Source of all values: a machine-learned model estimating the named method's output, not calculations or measurements. Some random noise has been added.

The pair binding energy (neutral charge states, negative if unbound) for the Ti monovacancy with a vacancy left by a missing Ti atom as its nearest neighbour in anatase TiO2, according to estimated HSE06, is 0.7 eV.
For one N atom in an interstitial position taken up by a single Ce vacancy in CeO2, we find the estimated HSE06 pair stabilization energy (energy saved by combining two neutral defects into a neutral complex) to be about 2.84 eV.
The estimated HSE06 functional places the pair binding strength (energy by which the neutral pair lies below its separate neutral constituents) for interstitial H next to an extra Ru atom between lattice sites in cubic BN at 2.46 eV.
Here the neutral-pair binding energy for bulk 2H-MoS2 with the Mg-on-Mo substitution sitting right next to F substituting for S is given by estimated HSE06 as 2.0 eV.
Based on estimated HSE06, the neutral binding energy (referenced to the two isolated neutral defects, positive if pairing is favoured) for F at a site normally held by P paired with Ga substituting for In at nearest-neighbour distance in InP (F-43m) is estimated at 0.44 eV.
For the nearest-neighbour configuration of an interstitial Ti atom and a single W interstitial in HfSiO4 (I41/amd), the complex binding energy (sum of the two neutral formation energies minus that of the neutral pair) at the estimated HSE06 level of theory is about 1.10 eV.
For the nearest-neighbour configuration of a single Fe atom replacing Mo and Cu at an interstitial site in bulk 2H-MoS2, the pair binding strength (energy by which the neutral pair lies below its separate neutral constituents) expected from estimated HSE06 is about 0.8 eV.
[estimated HSE06] The binding energy (energy released when two neutral defects form a neutral pair) for one As atom in place of a host O atom in the first coordination shell of interstitial O in θ-Al2O3 is 2.34 eV.
For the neutral complex binding energy of O substituting for F in the first coordination shell of one Te atom in place of a host F atom in CaF2 (Fm-3m), estimated HSE06 yields about 2.0 eV.
This section concerns one Ti atom in place of a host Ga atom as a nearest neighbour of one Pt atom in an interstitial position in zinc-blende GaAs, whose neutral-pair binding energy in estimated HSE06 is 1.3 eV.
Estimated HSE06 | a pair of adjacent defects in zinc-blende ZnS comprising one Zr atom in place of a host Zn atom and the Bi_S substitutional defect | pair stabilization energy (energy saved by combining two neutral defects into a neutral complex) | 3.0 eV
Estimated HSE06 | the nearest-neighbour pair of an interstitial Sc atom and Nb substituting for Zn in zinc-blende ZnS | neutral-pair binding energy | 2.2 eV
We report the estimated HSE06 neutral-state binding energy for ZrO2 (P21/c) with the N-on-O substitution sitting right next to Ta occupying one Zr site as about 3.04 eV.
The estimated HSE06 result for the defect-defect binding energy of rutile SnO2 with the Re-on-Sn substitution sitting right next to a single Bi atom replacing Sn (remark: all defects neutral) is 2.6 eV.
